# Values estimated by a neural network for real and hypothetical materials (not first-principles results)

[ML-r2SCAN+rVV10] La₃InSn₃ (No. 2): bulk modulus B_0 = 58 GPa
[ML-HSE06 with spin–orbit coupling] In0.75Ga0.25As0.875Sb0.125/In0.4375Al0.5625As0.625P0.375 on InP(110) (remark: this method failed a lab check): band offset CBM(In₀.₄₃₇₅Al₀.₅₆₂₅As₀.₆₂₅P₀.₃₇₅) − CBM(In₀.₇₅Ga₀.₂₅As₀.₈₇₅Sb₀.₁₂₅) = 0.69 eV